Machine-learning estimates for real and hypothetical materials.

Calculations on a-SiO2–Y2O3–TiO2 (75.8 mol% SiO2, 9.9 mol% Y2O3, 14.3 mol% TiO2) with ML-r²SCAN (remark: a learned potential made the glass) yield a static dielectric constant of 7.2.
Calculations on amorphous Zr37Sb4Se35Te24 with ML-r²SCAN (remark: a learned potential made the glass) yield a static dielectric constant of 23.
With ML-r²SCAN, we obtain for amorphous As89S11 oxide (remark: a learned potential made the glass) a static dielectric constant of 9.
With ML-r²SCAN, we obtain for a-Hf0.89Y0.11O1.21N0.49 (remark: a learned potential made the glass) a static dielectric constant of 23.
Calculations on a-Ge62Si6Te25Se7 (at.%) with ML-r²SCAN (remark: a learned potential made the glass) yield a static dielectric constant of 23.
With ML-r²SCAN, we obtain for a-Al0.73Si0.27O1.27N0.24 (remark: a learned potential made the glass) a static dielectric constant of 8.
Calculations on a-Si0.78W0.22O0.3N1.28 with ML-r²SCAN (remark: a learned potential made the glass) yield a static dielectric constant of 10.
Calculations on a-SnO2–ZnO–SiO2 (69 mol% SnO2, 22 mol% ZnO, 9 mol% SiO2) with ML-r²SCAN (remark: a learned potential made the glass) yield a static dielectric constant of 14.
Calculations on a-Nb2O5–GeO2–Ta2O5 (56.1 mol% Nb2O5, 37.4 mol% GeO2, 6.5 mol% Ta2O5) with ML-r²SCAN (remark: a learned potential made the glass) yield a static dielectric constant of 17.
Calculations on a-Pd64Ta13H23 (at.%, ρ = 2.093 g/cm³) with ML-r²SCAN (remark: a learned potential made the glass) yield a static dielectric constant of 16.
With ML-r²SCAN, we obtain for amorphous Fe67Si21H12 at 2.571 g/cm³ (remark: a learned potential made the glass) a static dielectric constant of 14.
Calculations on amorphous Ni58Nb42 oxynitride with 28% N with ML-r²SCAN (remark: a learned potential made the glass) yield a static dielectric constant of 22.